orthorhombic K<sub>2</sub>PdO<sub>2</sub> [Immm] was studied in ML-r2SCAN+rVV10, where its hole DOS mass m<sub>dh</sub> equals 6.2 m₀. NiCoCr4Se8 [F-43m] was studied in ML-r²SCAN, where its J<sub>s</sub> equals 0.307 T. F on O's site in La2ZnOsO6 [P21/c] was studied in ML-HSE (remark: further charges may be stable), where its donor level (+/0) below E<sub>c</sub> equals 0.74 eV. Within ML-r²SCAN, tetragonal SrRhPdGe<sub>2</sub> [P4/nmm] is found to have an unscreened plasma energy (minimum over polarisation directions) of 3.10 eV. triclinic Li<sub>2</sub>BiS<sub>3</sub> [P-1] was studied in ML-DD-r2SCANH with spin-orbit coupling, where its smallest vertical gap relative to the band gap E<sub>g</sub>, both from DD-r2SCANH equals 0.119 eV. Au4U3S10 [I4/mmm] was studied in ML-r2SCAN+rVV10, where its volume per atom equals 23.1 Å^3/atom. Within ML-r2SCAN+rVV10 and r2SCAN, monoclinic AgScSeS [Cc] is found to have a largest effective e<sub>31</sub> of a substrate-clamped film of 0.58 C/m2. Within ML-r²SCAN, tetragonal ScPt<sub>4</sub>Co<sub>3</sub> [P4/mmm] is found to have a Fermi-level spin polarization magnitude of 40.8 %. Within ML-r²SCAN, orthorhombic O<sub>2</sub>Fe<sub>7</sub> [Fmmm] is found to have a highest plasma frequency ω<sub>p</sub> in any direction of 3.33 eV. Within ML-r²SCAN, MgB2Sb2O7 [R32] is found to have a θ<sub>D</sub> (from mean phonon frequency) of 934 K. tetragonal BiGaO<sub>3</sub> [P4mm] was studied in ML-r2SCAN shifted to the HSE06 gap, where its n(E ⊥ c) at 589 nm equals 2.39. NiPdTe2 [P-1] was studied in ML-r²SCAN, where its real part of the dielectric constant at a wavelength of 633 nm equals -5.2.